Surrogate-model predictions

K (110)/BeO (11−20) stack by surrogate r2SCAN+rVV10 (remark: this method failed a lab check: a work of adhesion's change between two substrates) → W_sep 0.4 J m-2
BiOF (001) grown on ZnAs (010) by surrogate r2SCAN+rVV10 → W_sep 0.52 J m-2
WN (10-10) grown on Ti3Al (10-10) by surrogate r2SCAN+rVV10 → W_sep 3.66 J m-2
TiH2 (112) grown on YF3 (010) by surrogate r2SCAN+rVV10 (remark: this method failed a lab check: work of separation) → W_sep 1.09 J m-2
I4/mmm In(101) on P63/mmc Ti3Al(10-10) by surrogate r2SCAN+rVV10 → W_sep 2.66 J m-2
FeNi3 (100) grown on KInTe2 (110) by surrogate r2SCAN+rVV10 (remark: this method failed a lab check: work of separation) → W_sep 2.1 J m-2
F-43m BeS(100) on P42/mnm MnF2(100) by surrogate r2SCAN+rVV10 → W_sep 1.25 J m-2
Ti (10-11) grown on Sr2Sn (001) by surrogate r2SCAN+rVV10 (remark: this method failed a lab check: work of separation) → W_sep 1.74 J m-2